These calculated values have been blurred a little, so none is exact.

Based on approximate r²SCAN (VASP, unrelaxed, k points: 4), the segregation energy from the bulk for P for Ge in plane 2 (site 3, with 1 Ge and 3 Si as neighbours) at a contact of amorphous Ti0.33(Si,Ge)0.67 on Si0.5Ge0.5, sample 3 is estimated at about -0.50 eV.
Checked the approximate r²SCAN (Ansatz, on VASP's structure) segregation energy from the bulk for the Sn dopant occupying Si site 1 in layer 4 of an amorphous Ti0.50(Si,Ge)0.50 contact to Si0.5Ge0.5 (2 Ge and 2 Si nearest neighbors, sample 13) and got -0.10 eV.
For Al substituting for Si in plane 4 (site 3, 4 Si neighbors) at the a-Ti0.50Si0.50/Si interface, wide sample 3, the segregation energy from the bulk at the approximate HSE06 + SOC level of theory is -1.20 eV.
For substitutional In on Si site 4 of plane 3, with 4 Si nearest neighbors, in sample 2 of an amorphous Ti0.33Si0.67 contact to Si, approximate r²SCAN (VASP, unrelaxed, k points: 2, spin orbit: False) gives the segregation energy from the bulk as about -0.95 eV.
The table lists the approximate HSE06 + SOC segregation energy from the bulk for Sn for Si in plane 2 (site 4, with 2 Ti and 4 Si as neighbours) at a contact of amorphous Ti0.50Si0.50 on Si, sample 9 as about -0.46 eV.
System: the S dopant occupying Si site 1 in layer 1 of an amorphous Ti0.50(Si,Ge)0.50 contact to Si0.5Ge0.5 (2 Ge and 2 Si nearest neighbors, sample 11); functional: approximate HSE06 + SOC; segregation energy from the bulk: about -1.6 eV.
